Approximate values from a learned model.

amorphous Te$_{67}$Si$_{33}$ by an ML model of a learned potential => dens. 4.24 g/cm3
interface of In$_{0.125}$Ga$_{0.875}$As$_{0.25}$Sb$_{0.75}$ with InAs, pseudomorphic on In$_{0.25}$Ga$_{0.75}$Sb(001) by ML-HSE06 + spin-orbit coupling (remark: this method failed a lab check) => valence band lineup (In$_{0.125}$Ga$_{0.875}$As$_{0.25}$Sb$_{0.75}$ measured from InAs) 0.48 eV
interface of Ge with Ga$_{0.0625}$Al$_{0.9375}$As, pseudomorphic on GaAs(001) by ML-HSE06 + spin-orbit coupling (remark: this method failed a lab check) => valence band lineup (Ge measured from Al$_{0.9375}$Ga$_{0.0625}$As) 1.19 eV
Sm$_{3}$Ni$_{2}$Si$_{2}$(010) surface (space group Cmcm) by ML-DFT-r2SCAN => E$_{vac}$ − E$_{F}$ 2.55 eV
R-3m AgScO2(01-12) on I-42m Cu2CdSnTe4(001) by ML-r2SCAN+rVV10 with HSE06 band edges => valence band lineup (AgScO$_{2}$ measured from Cu$_{2}$CdSnTe$_{4}$) -1.73 eV
K$_{2}$BaNi(NO$_{2}$)$_{6}$ (space group Fm-3) by ML-r2SCAN+U (remark: without LO-TO splitting) => highest phonon wavenumber at q = 0 (without LO–TO splitting) 1414 cm^-1
MgCl$_{2}$(0001) deposited on ZnSiO$_{3}$(110) by ML-r2SCAN+rVV10 with HSE06 band edges => valence band lineup (MgCl$_{2}$ measured from ZnSiO$_{3}$) 0.05 eV
Ra8Mo6O21 (space group P1) by ML-DFT-r2SCAN => E$_{form}$ -2.59 eV per atom
Y$_{6}$WTe$_{2}$ (space group P-62m) by ML-r2SCAN+rVV10 => shear modulus μ 34.6 GPa
Ba$_{3}$Ag$_{3}$In$_{8}$(121) surface (space group Immm) by ML-DFT-r2SCAN => E$_{vac}$ − E$_{F}$ 3.35 eV
CuAlSiO$_{4}$ (space group R3c) by ML-DFT-HSE06 => electronic part of the relative permittivity (ε$_{el}$) 2.40
UTc$_{2}$Cu (space group P4/mmm) by ML-DFT-r2SCAN => shear modulus μ 65 GPa
LaHfF$_{7}$ (space group P2$_{1}$/c) by ML-DFT-r2SCAN => m$_{e}$* 28 m₀
amorphous Se$_{44}$Hf$_{41}$Sb$_{15}$ by ML-r2SCAN+rVV10 (remark: a learned potential made the glass) => E-modulus 63 GPa
Sr$_{2}$Lu(BO$_{3}$)$_{2}$Cl (space group P2$_{1}$/m) by ML-HSE06 with spin-orbit coupling => predicted energy gap 6.06 eV
amorphous Ca50Hf50 oxide by ML-r2SCAN+rVV10 (remark: a learned potential made the glass) => dens. 6.35 g/cm3
interface of β-Al$_{0.25}$In$_{0.25}$Ga$_{1.5}$O$_{3}$ with β-Ga$_{1.5}$In$_{0.5}$O$_{3}$, pseudomorphic on β-In$_{0.25}$Ga$_{1.75}$O$_{3}$(010) by an ML model of a dielectric-dependent hybrid + spin-orbit coupling (remark: this method failed a lab check) => valence band lineup (β-Al$_{0.25}$In$_{0.25}$Ga$_{1.5}$O$_{3}$ measured from β-In$_{0.5}$Ga$_{1.5}$O$_{3}$) -0.01 eV
interface of Ge$_{0.34375}$Si$_{0.65625}$ with Ge, pseudomorphic on Si$_{0.75}$Ge$_{0.25}$(001) by ML-HSE06 + spin-orbit coupling (remark: this method failed a lab check) => valence band lineup (Si$_{0.65625}$Ge$_{0.34375}$ measured from Ge) -0.70 eV
Si(111) covered by Rh$_{3}$Se$_{8}$ by ML-r2SCAN with HSE06 band edges (remark: this method failed a lab check) => Schottky barrier to the conduction band 0.35 eV
cadmium(II) telluride (CdTe) (space group F-43m), manganese dopant on a tellurium site (Mn$_{\mathrm{Te}}$) by ML-DFT-HSE06 (remark: further charges may be stable) => donor level (0/+) above E$_{v}$ 0.72 eV
Ho$_{3}$Ti$_{4}$Zn$_{4}$Fe$_{6}$Au$_{3}$(0001) surface (space group P3m1) by ML-RPBE => E$_{ad}$ of H using RPBE -0.40 eV
crystalline MoNb/a-Al$_{2}$O$_{3}$ interface by ML-DFT-r2SCAN (remark: a learned potential made the glass) => unrelaxed work of adhesion 2.50 J m⁻²
H8Rb2SrZr (space group I-4) by ML-DFT-r2SCAN => m$_{e}$* 1.14 m₀
Pd(100)/1L-GeS by ML-r2SCAN+rVV10 => rigid work of separation 2.96 J m⁻²